Estimated by a model fitted to DFT

Compound, Space group, System, Theory, Remark, Result
cassiterite (SnO2), -, S_O substitution paired with Sb on the Sn site, ML-predicted HSE06, -, binding energy (positive if they attract) (Fermi level at the valence band's top) -1.46 eV
monoclinic HfO2, -, Ni_i defect with a single F interstitial as its nearest neighbour, ML-HSE06, shallow levels aren't counted, +2/+1 thermodynamic level (from VBM) 1.23 eV
monoclinic ZrO2, -, C_Zr substitutional defect and a vacancy left by a missing O atom on neighbouring sites, ML-predicted HSE06, shallow levels aren't counted, charge transition level (0/-1) below the conduction band minimum 1.06 eV
wurtzite AlN, -, complex of the Ge_Al substitutional defect and the Te-on-N substitution at nearest-neighbour separation, estimated HSE06, -, binding energy (positive if they attract) (Ge_Al(-1) + Te_N(-1) → Ge_Al–Te_N(-2)) 1.59 eV
AlAs, -, "I_As–V_As pair carrying total charge +3, zinc-blende", ML-predicted r2SCAN, -, diffusion barrier 2.64 eV
orthorhombic Si2N2O, -, Ag on Si's site next to interstitial K, ML-predicted HSE06, -, binding energy in the neutral charge state 6.33 eV
wurtzite GaN, P63mc, Li_i interstitial beside Cl at a N site, ML-estimated HSE06, -, neutral binding energy 0.22 eV
zinc-blende SiGe, F-43m, "extra H atom between lattice sites with Be occupying one Si site as its nearest neighbour, an ordered alloy", estimated HSE06, -, binding energy of the neutral pair 2.04 eV
bixbyite Y2O3, -, one Na atom in place of a host Y atom adjacent to Al on the Y sublattice, ML-estimated HSE06, -, binding energy of the -2 complex 0.26 eV
bixbyite Sc2O3, -, substitutional rhenium on the scandium sublattice paired with silicon substituting for scandium, ML-HSE06, shallow levels aren't counted, transition level above valence band (+3/+2) 3.07 eV
InGaZnO4, P2/m, "vacancy on the indium site next to a V_Zn vacancy, an ordered alloy", ML-estimated HSE06, -, "binding energy, neutral complex from neutral partners 1.17 eV"
zinc-blende GaSb, -, Ti interstitial carrying total charge +2, estimated r2SCAN, -, migration barrier 1.25 eV